A fitted model's guesses.

[ML-r²SCAN+rVV10 with HSE06 band edges] WO(Ta2O7) (C2/m), point defect O_i, under the most favorable growth conditions for the defect (remark: further charges may be stable): formation energy with Fermi level in mid gap = 2.21 eV
[ML-r²SCAN+rVV10 with HSE06 band edges] AgZn2InTe4 (I-42m), point defect In_Zn, under the most favorable growth conditions for the defect (remark: further charges may be stable): formation energy with Fermi level in mid gap = 0.27 eV
[ML-r²SCAN with HSE06 band edges] Sr2Mg4Ga2O9 (C2/c), point defect Al_Mg, under the most favorable growth conditions for the defect (remark: further charges may be stable): formation energy with Fermi level in mid gap = -0.67 eV
[ML-r²SCAN+rVV10 with HSE06 band edges] CsErHgTe3 (Cmcm), point defect Hg_Er, under the most favorable growth conditions for the defect (remark: further charges may be stable): formation energy with Fermi level in mid gap = 0.21 eV
[an ML model of the study of a defect (r²SCAN, against HSE06's band edges)] Ge7Si (P-43m), point defect As_Ge (remark: further charges may be stable): defect's formation energy in mid-gap, under the growth that favours it = 0.50 eV
[ML-r²SCAN with HSE06 band edges] CuAu-ordered CuAlS2, point defect Fe_Al, under the most favorable growth conditions for the defect (remark: further charges may be stable): formation energy with Fermi level in mid gap = -0.21 eV
[an ML model of the study of a defect (r²SCAN, against HSE06's band edges)] GaN (P63mc), interstitial Mg (remark: further charges may be stable): defect's formation energy in mid-gap, under the growth that favours it = 3.02 eV
[ML-r²SCAN with HSE06 band edges] Ca7NbCe4O17F (Pc), point defect H_i, under the most favorable growth conditions for the defect (remark: further charges may be stable): formation energy with Fermi level in mid gap = 0.04 eV
[ML-r²SCAN+rVV10 with HSE06 band edges] C3H6N14O2 (P-6m2), point defect H_N, under the most favorable growth conditions for the defect (remark: further charges may be stable): formation energy with Fermi level in mid gap = 0.46 eV
[ML-r²SCAN+rVV10 with HSE06 band edges] K9Hg5TlTe5 (P4_2/m), point defect Ca_Tl, under the most favorable growth conditions for the defect (remark: further charges may be stable): formation energy with Fermi level in mid gap = 0.60 eV
[ML-r²SCAN with HSE06 band edges] Mg2VN3 (Cmc2_1), point defect Ag_Mg, under the most favorable growth conditions for the defect (remark: further charges may be stable): formation energy with Fermi level in mid gap = 3.03 eV
[ML-r²SCAN+rVV10 with HSE06 band edges] Sc2GeSe4 (Fd-3m), point defect Sn_Sc, under the most favorable growth conditions for the defect (remark: further charges may be stable): formation energy with Fermi level in mid gap = 0.03 eV
[ML-r²SCAN with HSE06 band edges] ZnF2 (P42/mnm), Cs dopant on a Zn site, in the growth that favours it most (remark: further charges may be stable): formation energy with Fermi level in mid gap = 2.71 eV
[ML-r²SCAN with HSE06 band edges] Bi2ScGaO6 (P2_1/c), point defect Va_O, under the most favorable growth conditions for the defect (remark: further charges may be stable): formation energy with Fermi level in mid gap = 1.57 eV
[an ML model of the study of a defect (r²SCAN+rVV10, against HSE06's band edges)] HgSiN2 (I-42d), point defect Va_N (remark: further charges may be stable): defect's formation energy in mid-gap, under the growth that favours it = 2.00 eV
[ML-r²SCAN+rVV10 with HSE06 band edges] Cu2GaSbTe4 (I-4), point defect Va_Te, under the most favorable growth conditions for the defect (remark: further charges may be stable): formation energy with Fermi level in mid gap = 1.92 eV
[an ML model of the study of a defect (r²SCAN+rVV10, against HSE06's band edges)] HgZn7Te8 (P3m1), point defect H_i (remark: further charges may be stable): defect's formation energy in mid-gap, under the growth that favours it = 2.01 eV
[ML-r²SCAN with HSE06 band edges] BaGe2P2 (P4_2mc), point defect S_P, under the most favorable growth conditions for the defect (remark: further charges may be stable): formation energy with Fermi level in mid gap = 1.25 eV
[ML-r²SCAN+rVV10 with HSE06 band edges] Zn2TeSe (P-4m2), point defect Se_Zn, under the most favorable growth conditions for the defect (remark: further charges may be stable): formation energy with Fermi level in mid gap = 2.25 eV
[ML-r²SCAN with HSE06 band edges] Mg3Ca2Si2N6 (C2/c), point defect Al_Si, under the most favorable growth conditions for the defect (remark: further charges may be stable): formation energy with Fermi level in mid gap = 0.20 eV
[ML-r²SCAN with HSE06 band edges] BaCu2SnS4 (P3121), Mn on Cu's site, in the growth that favours it most (remark: further charges may be stable): formation energy with Fermi level in mid gap = 0.42 eV
[ML-r²SCAN+rVV10 with HSE06 band edges] Y2Te3 (Fddd), point defect Va_Y, under the most favorable growth conditions for the defect (remark: further charges may be stable): formation energy with Fermi level in mid gap = 1.90 eV
[an ML model of the study of a defect (r²SCAN+rVV10, against HSE06's band edges)] In2SbAs (I-42d), point defect Si_As (remark: further charges may be stable): defect's formation energy in mid-gap, under the growth that favours it = 0.64 eV
[an ML model of the study of a defect (r²SCAN+rVV10, against HSE06's band edges)] Mg2TeSe (R3m), point defect Si_Se (remark: further charges may be stable): defect's formation energy in mid-gap, under the growth that favours it = 2.69 eV